# Neural-network predictions for materials that may not exist (not first-principles results)

Calculations on MgNb3Fe8 [No. 160] with ML-r2SCAN yield a plasma frequency of 2.80 eV.
With ML-HSE06, we obtain for BaSrBO4 [Cmc21] an estimated band gap of 0.45 eV.
With ML-HSE06, we obtain for WIrPd4 [No. 12] an estimated band gap of 0.00 eV.
With ML-PBEsol, we obtain for Zr10TiTl4SnO25 [No. 6] a bulk modulus of 71 GPa.
With ML-r2SCAN, we obtain for Sc4Ru2PtAg [R-3m] a formation energy of -0.72 eV/atom.
With an ML model of the study of a defect (r2SCAN, against HSE06's band edges), we obtain for interstitial H in Bi12SnO20 [No. 197] (remark: further charges may be stable) a defect's formation energy in mid-gap, under the growth that favours it of 0.19 eV.
With ML-r2SCAN, we obtain for crystalline CuIr on amorphous Al2O3 (remark: a learned potential made the glass) a unrelaxed work of separation of 1.21 J/m².
Calculations on MnV2In6P2PdO19 [P-1] with ML-r2SCAN+U and HSE06 yield an electronic permittivity of 4.09.
With ML-r2SCAN, we obtain for the amorphous ZrO2–TlIn interface (remark: a learned potential made the glass; this method failed a lab check) an effective work function of 3.93 eV.
Calculations on CdPtO2(OH)2 [No. 83] with ML-r2SCAN+rVV10 yield a mean electron effective mass of 1.06 m_e.
With an ML model of a dielectric-dependent hybrid + spin-orbit coupling, we obtain for a LaLuO3/KxNa1−xNbO3 (x = 0.5) heterostructure on a (001) LaScO3 substrate (remark: this method failed a lab check) a hole barrier from the first layer into the second of 0.12 eV.
With ML-r2SCAN+rVV10, we obtain for Ni(111) on BaO(001) (rock salt structure) (remark: this method failed a lab check) a work of separation of 1.01 J/m².
Calculations on zinc tin phosphide(110) surface [No. 122] (from the bulk band edges) with ML-HSE06 yield an ionization energy of 5.56 eV.
Calculations on the Rh(001)/rock salt-structured TaC(001) interface with ML-r2SCAN+rVV10 (remark: this method failed a lab check) yield a work of separation of 4.08 J/m².
Calculations on dicalcium uranate(100) surface [No. 15] (from the bulk band edges) with ML-HSE06 yield an ionization energy of 5.78 eV.
Calculations on 1L-Bi2Te3/TiTe2 with ML-r2SCAN+rVV10 yield a unrelaxed work of separation of 0.25 J/m².